Estimates, from a fitted model

For each compound: ML-estimated band-gap energy [electronvolts]; ML-estimated Debye temperature [K]
Cs2Mg3Se4 = 3.59 190
VAg6BrO5 = 1.84 190
Ga0.6Cr0.4Te2 = 0.33 180
CsY(WO4)2 = 4.14 300
Na2MgSb(SH)S3 = 2.70 240
TlDy0.15Bi0.85S2 = 0.80 180
Be3As2 = 1.33 500
P21/c Ti0.99Zr0.01O2 = 3.22 750
Cs3Sb5O9 = 3.13 170
FeSbSe3 = 0.61 190
YAg3S3 = 1.80 220
TlSbS0.15Te2.85 = 0.41 130
Dy5C2Cl9 = 1.43 220
Sm3BiO3 = 0.63 260
Zn3Nb2S8 = 1.87 270
AgAlSiSe4 = 2.90 230
BaNd2Cu0.9Ca0.1O5 = 2.18 380
Ag1.7BaLi0.3Se4Sn = 1.49 170
K3Ta6N11 = 1.42 350
SmH3 = 2.48 400
Sn0.6Si0.4O2 = 4.70 630
Ba2Ru2Te2O11 = 1.22 320
Sc0.5Al0.5N = 3.69 770
SrErCdO3 = 3.57 350
NaSrP = 1.70 330
Fe2Se2O9 = 2.40 390
CaGa2B2O7 = 5.43 470
CuO0.8S0.2 = 1.96 270
NdCl0.92H0.08O = 4.77 310
Tl3Sc2P3S12 = 2.20 210
Tb2Tc2S7 = 0.89 330
KSb(SeO4)2 = 4.02 260